Surrogate-model predictions

At the ML-estimated HSE06 level, the F-N pair (F(i)–N(i)) in m-hafnium oxide (remark: shallow levels aren't counted) shows a (+/0) level relative to the valence band maximum of 2.24 eV.